# Learned estimates of DFT results for possibly hypothetical materials (not simulated directly)

Calculations on amorphous Si93La7 oxide with ML-hybrid DFT (HSE06) (remark: a learned potential made the glass) yield an estimated band gap E_g including band-tail states of 6.15 eV.
With ML-hybrid DFT (HSE06), we obtain for amorphous silicon tantalum strontium oxynitride (Si0.65Ta0.18Sr0.17O1.235N0.457) (remark: a learned potential made the glass) an estimated band gap E_g including band-tail states of 3.75 eV.
With ML-hybrid DFT (HSE06), we obtain for amorphous S62Al38 oxynitride with 26% N (remark: a learned potential made the glass) an estimated band gap E_g including band-tail states of 4.40 eV.
Calculations on a-S0.57Sb0.24Si0.19 with ML-r2SCAN+D3 (remark: a learned potential made the glass) yield an estimated gap without tail states of 2.05 eV.
Calculations on a-Si0.4Mg0.28La0.18Al0.14Ox with ML-hybrid DFT (HSE06) (remark: a learned potential made the glass) yield an estimated band gap E_g including band-tail states of 5.55 eV.
Calculations on a-Si0.54As0.34Sb0.12 with ML-hybrid DFT (HSE06) (remark: a learned potential made the glass) yield an estimated gap without tail states of 1.77 eV.
With ML-DFT (r2SCAN), we obtain for amorphous Al47Si44Ti9 oxynitride with 32% N (remark: a learned potential made the glass) an estimated band gap E_g including band-tail states of 2.21 eV.
With ML-DFT (r2SCAN), we obtain for a-Si0.61La0.39Ox (remark: a learned potential made the glass) an estimated band gap E_g including band-tail states of 4.57 eV.
Calculations on amorphous Sc52Si28Mg20 oxide with ML-DFT (r2SCAN) (remark: a learned potential made the glass) yield an estimated band gap E_g including band-tail states of 4.21 eV.
With ML-hybrid DFT (HSE06), we obtain for a-Se0.52Ge0.26Ga0.14Si0.08 (remark: a learned potential made the glass) an estimated gap without tail states of 2.09 eV.
With ML-DFT (r2SCAN), we obtain for amorphous Ti43Ta37Si20 oxide (remark: a learned potential made the glass) an estimated band gap E_g including band-tail states of 3.16 eV.
With ML-hybrid DFT (HSE06), we obtain for a-Mg0.53Al0.26Si0.21Ox (remark: a learned potential made the glass) an estimated band gap E_g including band-tail states of 5.00 eV.